Estimates, from a fitted model

ML-estimated highest phonon frequency [cm⁻¹]
Ce$_{3}$La$_{4}$O$_{12}$ (space group R$\bar{3}$, rhombohedral), 567
RbSi$_{4}$PH$_{10}$Se$_{2}$F$_{6}$, 2253
Sb0.92Bi0.08SI (space group Pnma), 305
Ta2.91W0.09I7, 231
Be$_{2}$SbBN$_{4}$, 1107
Ca$_{0.23}$Fe$_{0.77}$O, 548
Ta$_{0.06}$Cr$_{0.94}$C$_{0.95}$, 706
Ca0.06Hg2.647Co0.253Mn0.019Al0.021O4, 702